Surrogate-model predictions

surrogate r2SCAN+rVV10 run on film of orthorhombic perovskite NdRhO3(001) on orthorhombic Sb2Se3(100) finished: work of separation = 0.87 J/m²
surrogate r2SCAN+rVV10 run on P4132 Nb3Al2C(100) on I4/mcm Nb5Si3(100) finished: work of separation = 4.05 J/m²
surrogate r2SCAN+rVV10 run on film of face-centered cubic Ac(100) on rhombohedral Ni3Se2(11-20) finished: work of separation = 3.01 J/m²
surrogate r2SCAN+rVV10 run on I4/mcm TiSb2(112) on P-4m2 Ga2AsP(100) [zincblende (110)] (remark: this method failed a lab check: work of separation) finished: work of separation = 1.35 J/m²
surrogate r2SCAN+rVV10 run on film of trigonal Ti3O(0001) on NaCl-type InTe(100) finished: work of separation = 2.5 J/m²
surrogate r2SCAN+rVV10 run on Pm-3m HfRu(110) on R-3c GaBO3(10-11) (remark: this method failed a lab check: work of separation) finished: work of separation = 2.51 J/m²
surrogate r2SCAN+rVV10 run on Pm-3m BaSnO3(100) on P-4m2 AlGaAs2(100) [zincblende (110)] finished: work of separation = 1.65 J/m²
surrogate r2SCAN+rVV10 run on film of D019 Ti3Al(0001) on hexagonal Al5C3N(0001) (remark: this method failed a lab check: work of separation) finished: work of separation = 2.07 J/m²
surrogate r2SCAN+rVV10 run on Ca(111) on BeO(10−10) (wurtzite structure) (remark: this method failed a lab check: a work of adhesion's change between two substrates) finished: work of separation = 0.49 J/m²
surrogate r2SCAN+rVV10 run on CuAu(101) on top of OsB2(210) (ruthenium diboride structure) (remark: this method has passed no lab check, and failed one on pairs that react) finished: work of separation = 2.72 J/m²
surrogate r2SCAN+rVV10 run on Be(0001) on top of Mg-terminated KMgF3(001) (cubic perovskite structure) (remark: this method failed a lab check: a work of adhesion's change between two substrates) finished: work of separation = 0.37 J/m²
surrogate r2SCAN+rVV10 run on film of PbFCl-type LaSF(001) on hexagonal YSF(0001) finished: work of separation = 0.83 J/m²